Formula	Space group	Case	Method	IP [eV]
Ag2 Pb1 S4 Si1(001) surface	I222, No. 23	-	ML-r²SCAN	5.28
Cu1 O11 Pa4(20-1) surface	Cm, No. 8	-	ML-r²SCAN	6.46
Sr2ZnGe2OS6	P-421m	(201) surface	ML-r²SCAN	5.66
Br1 I3 Li2 Zn1(110) surface	Pmn2$_{1}$, No. 31	-	ML-r2SCAN+rVV10	6.74